Machine-learning estimates, not calculations

compound  theory  remark  work of separation [J/m²]
film of B2 SmRh(111) on tetragonal BaNb₇O₉(001)  ML-predicted r²SCAN+rVV10  -  2.4
film of anti-K2NiF4-type Ca₄Bi₂O(001) on tetragonal TmOI(001)  ML-predicted r²SCAN+rVV10  -  0.3
Pmc21 InGaN2(100) [wurtzite (11-20)] on Fd-3m Co3O4(100)  ML-predicted r²SCAN+rVV10  -  2.9
Im-3m Li(100) on Fm-3m Co2MnAl(111)  ML-predicted r²SCAN+rVV10  -  2.6
film of cubic ZrRh₃(100) on cubic GaAs(110)  ML-predicted r²SCAN+rVV10  this method failed a lab check: work of separation  3.2
film of tetragonal NbAs(103) on cubic YbHg(100)  ML-predicted r²SCAN+rVV10  -  2.3
Fm-3m Co2MnGa(110) on P-3m1 CaI2(0001)  ML-predicted r²SCAN+rVV10  this method failed a lab check: work of separation  0.3
film of hexagonal Dy(0001) on cubic TiRu(100)  ML-predicted r²SCAN+rVV10  -  4
film of hexagonal Nb₅N₆(10-10) on cubic Nb₃Ge(100)  ML-predicted r²SCAN+rVV10  -  4.6
film of hexagonal WC(10-10) on orthorhombic LaAsTe(100)  ML-predicted r²SCAN+rVV10  this method failed a lab check: work of separation  1.2
film of spinel ZnCr₂O₄(111) on orthorhombic ScAlN₂(100) [wurtzite (11-20)]  ML-predicted r²SCAN+rVV10  -  2.2
P63/mmc Zn(0001) on Fd-3m MgCu2(110)  ML-predicted r²SCAN+rVV10  -  2.4